| crystal | theory | shortest distance across [Å] |
|---|---|---|
| Cmcm YSi(001) grown on Fm3̄m Li₂Se(110), coincidence cell 3 | ML-r2SCAN+rVV10 | 2.59 |